Formula & Method & Remark & ΔEf [eV atom⁻¹] \\
\hline
glassy (Ga2O3)0.25(Al2O3)0.25(ZrO2)0.387(La2O3)0.113 & ML-r²SCAN+rVV10 & a learned potential made the glass & -3.07 \\
glassy (Al2O3)0.6(SiO2)0.32(ZrO2)0.08 & ML-r²SCAN+rVV10 & a learned potential made the glass & -3.17 \\